Machine-learning estimates, not calculations

{"formula": "monoclinic HfO2", "sg": "P21/c", "case": "interstitial Cu next to interstitial Na", "xc": "ML-hybrid DFT (HSE06)", "pairing energy for Cu_i′ + Na_i^• ⇌ (Cu_i-Na_i)^× (energy cost of separating the pair) [eV]": 0.63}
{"formula": "4H-SiC", "sg": "P63mc", "case": "Au on C's site next to vanadium (V, which isn't a vacancy) on Si's site", "xc": "ML-predicted hybrid DFT (HSE06)", "pairing energy for Au_C′ + vanadium_Si′ ⇌ (Au_C-vanadium_Si)′′ (energy cost of separating the pair) [eV]": 1.39}